LaMgNi4 (F-43m)
functional: ML-r2SCAN meta-GGA
ε″ (interband, 0.5 eV): 65

tetragonal La8As5P (I-4, no. 82)
functional: ML-r2SCAN+rVV10
ε″ (interband, 0.5 eV): 50

orthorhombic Cr5B2 (Cmmm, no. 65)
functional: ML-r2SCAN meta-GGA
ε″ (interband, 0.5 eV): 59

orthorhombic Th3Zr2Fe3Ge4 (Pmm2, no. 25)
functional: ML-r2SCAN meta-GGA
ε″ (interband, 0.5 eV): 53

IrRu3 (R-3m)
functional: ML-r2SCAN meta-GGA
ε″ (interband, 0.5 eV): 98

YLa4Al5 (P4/mmm)
functional: ML-r2SCAN meta-GGA
ε″ (interband, 0.5 eV): 15.5

orthorhombic BaCaMg10Ge12 (Fmm2, no. 42)
functional: ML-r2SCAN meta-GGA
ε″ (interband, 0.5 eV): 44.8

rhombohedral Sr2Zn17 (R-3m, no. 166)
functional: ML-r2SCAN meta-GGA
ε″ (interband, 0.5 eV): 137

triclinic Pb2GaAs (P-1, no. 2)
functional: ML-r2SCAN meta-GGA
ε″ (interband, 0.5 eV): 38.0

orthorhombic Ca2AlIn2GaRh4 (Cmm2, no. 35)
functional: ML-r2SCAN meta-GGA
ε″ (interband, 0.5 eV): 70

tetragonal Ni2ZnAl (P4/mmm, no. 123)
functional: ML-r2SCAN meta-GGA
ε″ (interband, 0.5 eV): 23.4

hexagonal CaCoP (P-62m, no. 189)
functional: ML-r2SCAN meta-GGA
ε″ (interband, 0.5 eV): 16.5

tetragonal Sc2Cu2Rh4C (I4/mmm, no. 139)
functional: ML-r2SCAN meta-GGA
ε″ (interband, 0.5 eV): 30.2

Ca2PtAu2 (P21/m)
functional: ML-r2SCAN meta-GGA
ε″ (interband, 0.5 eV): 45.3

tetragonal BaCoP (P4/nmm, no. 129)
functional: ML-r2SCAN+rVV10
ε″ (interband, 0.5 eV): 36.7

hexagonal BaPt3Zn2 (P6/mmm, no. 191)
functional: ML-r2SCAN meta-GGA
ε″ (interband, 0.5 eV): 22.1

tetragonal Cu6AsSb (P4/mmm, no. 123)
functional: ML-r2SCAN meta-GGA
ε″ (interband, 0.5 eV): 61

orthorhombic Nb4GaC2 (Cmcm, no. 63)
functional: ML-r2SCAN meta-GGA
ε″ (interband, 0.5 eV): 61

tetragonal VRuIr2 (P4/mmm, no. 123)
functional: ML-r2SCAN meta-GGA
ε″ (interband, 0.5 eV): 66

trigonal Y2IrSi3 (P3m1, no. 156)
functional: ML-r2SCAN meta-GGA
ε″ (interband, 0.5 eV): 36.6

UPdP (P21/m)
functional: ML-r2SCAN meta-GGA
ε″ (interband, 0.5 eV): 30.3

tetragonal Ti5HfRu4 (P4/mmm, no. 123)
functional: ML-r2SCAN meta-GGA
ε″ (interband, 0.5 eV): 56

InCd3 (P3m1)
functional: ML-r2SCAN meta-GGA
ε″ (interband, 0.5 eV): 120

AlZn3Si4Bi (Pm)
functional: ML-r2SCAN meta-GGA
ε″ (interband, 0.5 eV): 10.8